Surrogate-model predictions

According to ML-predicted HSE06, P on Si's site next to Se on Si's site in 4H-SiC [P63mc] has a pairing energy for neutral defects (energy cost of separating the pair) of 0.47 eV.
According to ML-estimated HSE06, interstitial Ga next to an interstitial Be atom in gallium(III) nitride has a pairing energy for (Be_i-Ga_i)^3+ from Be_i^2+ + Ga_i^+ (energy cost of separating the pair) of -0.6 eV.
At the ML-HSE06 level, substitutional Sn on the Al site next to substitutional Ge on the Al site in alpha-aluminum oxide [R-3c, no. 167] (remark: shallow levels aren't counted) shows a charge-state transition level (2+/0) referenced to the VBM of 4.99 eV.
According to ML-estimated HSE06, an interstitial vanadium atom next to an interstitial N atom in baddeleyite-type hafnia (remark: shallow levels aren't counted) has a charge-state transition level (2+/+) referenced to the VBM of 2.7 eV.